Crystal	Space group	Method	Result
NaCaAs	P-62m	ML-r2SCAN+rVV10, quasi-harmonic to first order	r²SCAN orientation-averaged coefficient of linear thermal expansion at room temperature 17.6 ppm/°C
tetragonal Ge2Rh2Y	I4/mmm	ML-r2SCAN	orientation-averaged linear expansion coefficient α(300 K) 9.6 ppm/°C
Ba3In7Ni2Bi9	P31m	ML-r2SCAN+rVV10, quasi-harmonic to first order	r²SCAN orientation-averaged coefficient of linear thermal expansion at room temperature 15.2 ppm/°C
orthorhombic BaBiGaO4	Pnma	ML-r2SCAN	orientation-averaged linear expansion coefficient α(300 K) 12.9 ppm/°C
triclinic Cd2MgO8SrZn4	P1	ML-r2SCAN, quasi-harmonic to first order	r²SCAN orientation-averaged coefficient of linear thermal expansion at room temperature 4.4 ppm/°C
monoclinic Al3InN8W2	P2	ML-r2SCAN	orientation-averaged linear expansion coefficient α(300 K) 2.7 ppm/°C
trigonal Au3Co3La18Sc4Zr5	P-3m1	ML-r2SCAN, quasi-harmonic to first order	r²SCAN orientation-averaged coefficient of linear thermal expansion at room temperature 10.2 ppm/°C
tetragonal BiLi7Se2	I4/mmm	ML-r2SCAN+rVV10	orientation-averaged linear expansion coefficient α(300 K) 26.8 ppm/°C
cubic Al8B19Mg2Sc24	F-43m	ML-r2SCAN, quasi-harmonic to first order	r²SCAN orientation-averaged coefficient of linear thermal expansion at room temperature 8.7 ppm/°C
trigonal CSe2Ta2	P-3m1	ML-r2SCAN, quasi-harmonic to first order	r²SCAN orientation-averaged coefficient of linear thermal expansion at room temperature 8.7 ppm/°C
Mg3V2Se2S6	C2	ML-r2SCAN	orientation-averaged linear expansion coefficient α(300 K) 12.2 ppm/°C
tetragonal CoLi3Mn2N3	P4/mmm	ML-r2SCAN, quasi-harmonic to first order	r²SCAN orientation-averaged coefficient of linear thermal expansion at room temperature 14.9 ppm/°C
monoclinic AcCa4Nb2O12Sc	P2/c	ML-r2SCAN	orientation-averaged linear expansion coefficient α(300 K) 8.9 ppm/°C
cubic Cu2PSe3Tl	P213	ML-r2SCAN+rVV10	orientation-averaged linear expansion coefficient α(300 K) 21.4 ppm/°C
cubic ordered ZnSb0.125As0.875	F-43m	ML-r2SCAN	orientation-averaged linear expansion coefficient α(300 K) 10.4 ppm/°C
monoclinic SrZn	Cm	ML-r2SCAN	orientation-averaged linear expansion coefficient α(300 K) 20.0 ppm/°C